Estimated by a model fitted to DFT

Q: What does ML-estimated r²SCAN+rVV10 give for Te₂O₅(101̄) with a RbHoSe₂(101̄4) overlayer?
A: The interface separation energy is 0.95 J m-2.

Task: estimate the ML-estimated r²SCAN+rVV10 result for MgTa₂O₆(100) with a ZrPtGe(001) overlayer (remark: this method failed a lab check: work of separation).
Answer: interface separation energy 1.2 J m-2

Task: estimate the ML-estimated r²SCAN+rVV10 result for Ti(0001) with a Ru₇B₃(0001) overlayer.
Answer: interface separation energy 6.28 J m-2

Q: What does ML-estimated r²SCAN+rVV10 give for CaO(100) with an Y₂BiO₂(001) overlayer (remark: this method failed a lab check: work of separation)?
A: The interface separation energy is 0.49 J m-2.

Q: What does ML-estimated r²SCAN+rVV10 give for R-3 CrGeTe3(0001) on Fm-3m BaF2(111)?
A: The interface separation energy is 0.25 J m-2.

Task: estimate the ML-estimated r²SCAN+rVV10 result for HfS₂(0001) with a BaMg₂P₂(0001) overlayer.
Answer: interface separation energy 0.56 J m-2

Task: estimate the ML-estimated r²SCAN+rVV10 result for Fm-3m CaTe(100) on I41/a BaAu2O4(112).
Answer: interface separation energy 1.76 J m-2

Task: estimate the ML-estimated r²SCAN+rVV10 result for Cu₂S(102) with a Ba₂ZnN₂(101) overlayer.
Answer: interface separation energy 1.37 J m-2